Estimated by a model fitted to DFT

- rutile GeO2 (space group P42/mnm), one Se atom in place of a host O atom directly beside the Ga_Ge substitutional defect: ML-HSE06 binding energy with the Fermi level at the valence band's top 2.09 eV
- beta-Si3N4, Li_Si-Sr_Si pair: ML-HSE06 (remark: shallow levels aren't counted) ε(-4/-5) above the valence band maximum 3.71 eV